Estimates for ideal, clean interfaces

* CoPt(100) [P4/mmm] deposited on WB₂(0001) [P6₃/mmc]: ML-r²SCAN+rVV10 W_sep 5.68 J/m²
* CuAl(11-2) [C2/m] deposited on TaB(001) [Cmcm]: ML-r²SCAN+rVV10 W_sep 4.04 J/m²
* MoC(11-20) [P-6m2] deposited on ScNi₂(110) [Fd-3m]: ML-r²SCAN+rVV10 W_sep 4.5 J/m²
* Ir₃Ge₇(100) [Im-3m] deposited on NiB(010) [Cmcm]: ML-r²SCAN+rVV10 W_sep 2.48 J/m²
* Pnma PtGe(001) on R-3m PdCoO2(0001): ML-r²SCAN+rVV10 W_sep 3.75 J/m²
* Ti₃Ge(110) [I-4] deposited on NbSi₂(10-11) [P6₂22]: ML-r²SCAN+rVV10 W_sep 3.41 J/m²
* MgB₂(10-10) [P6/mmm] deposited on MgF₂(110) [P4₂/mnm]: ML-r²SCAN+rVV10 (remark: this method failed a lab check: work of separation) W_sep 0.86 J/m²
* I4/mcm Mo5Ge3(110) on Pnma Co2Si(100): ML-r²SCAN+rVV10 W_sep 4.8 J/m²
* I4/mmm Pa(101) on C2/m PaOBr3(10-1): ML-r²SCAN+rVV10 (remark: this method failed a lab check: work of separation) W_sep 0.91 J/m²
* WO₃(001) [P4/nmm] deposited on Cu₂HgGeS₄(001) [I-42m]: ML-r²SCAN+rVV10 W_sep 0.46 J/m²
* BAs(100) [F-43m] deposited on Ag₃PS₄(100) [Pmn2₁]: ML-r²SCAN+rVV10 W_sep 1.42 J/m²
* film of Sn(100) on ScB₂(10−11): ML-r²SCAN+rVV10 (remark: this method has passed no lab check, and failed one on pairs that react) W_sep 1.9 J/m²